Compound & Method & Result \\
\hline
SiSn (3.125% Sn)/SiGe (25% Ge) interface grown on Si$_{0.5}$Ge$_{0.5}$(001) & ML-HSE06+SOC & predicted energy gap of Si$_{0.96875}$Sn$_{0.03125}$ 0.8 eV \\
Al0.4375Ga0.5625N/In0.25Al0.75N on AlN(0001) & ML-HSE06+SOC & predicted energy gap of Al$_{0.4375}$Ga$_{0.5625}$N 4.3 eV \\
AlGaAs (37.5% Al)/Al$_{0.9375}$Ga$_{0.0625}$As$_{0.625}$Sb$_{0.375}$ interface grown on GaP(001) & ML-HSE06+SOC & predicted energy gap of Al$_{0.375}$Ga$_{0.625}$As 1.6 eV \\
GaAs/Al0.4375Ga0.5625As on InP(001) & ML-HSE06+SOC & predicted energy gap of GaAs 0.7 eV \\
GaAs0.25Sb0.75/Zn0.6875Mg0.3125Te on GaSb(110) & ML-HSE06+SOC & predicted energy gap of GaAs$_{0.25}$Sb$_{0.75}$ 0.32 eV \\
SiGe (87.5% Ge)/Si$_{0.125}$Ge$_{0.75}$Sn$_{0.125}$ interface grown on Si$_{0.25}$Ge$_{0.75}$(001) & ML-HSE06+SOC & predicted energy gap of Si$_{0.125}$Ge$_{0.875}$ 0.8 eV \\
InP/AlAsSb (68.75% Sb) interface grown on InP(110) & ML-HSE06+SOC & predicted energy gap of InP 1.4 eV \\
In$_{0.3125}$Ga$_{0.6875}$As$_{0.25}$Sb$_{0.75}$/InAs interface grown on In$_{0.8125}$Ga$_{0.1875}$As$_{0.3125}$P$_{0.6875}$(110) & ML-HSE06+SOC & predicted energy gap of In$_{0.3125}$Ga$_{0.6875}$As$_{0.25}$Sb$_{0.75}$ 0.35 eV \\
AlGaAs (68.75% Al)/Si interface grown on In$_{0.75}$Ga$_{0.25}$P(001) & ML-HSE06+SOC & predicted energy gap of Al$_{0.6875}$Ga$_{0.3125}$As 1.7 eV \\
GaAs/In$_{0.25}$Ga$_{0.75}$As$_{0.9375}$Sb$_{0.0625}$ interface grown on In$_{0.375}$Al$_{0.625}$P(001) & ML-HSE06+SOC & predicted energy gap of GaAs 1.3 eV \\
CdSe/In0.25Ga0.75As on InP(001) & ML-HSE06+SOC & predicted energy gap of CdSe 1.3 eV \\
GaAsP (50% P)/AlAsP (75% P) interface grown on AlAs(001) & ML-HSE06+SOC & predicted energy gap of GaAs$_{0.5}$P$_{0.5}$ 1.7 eV \\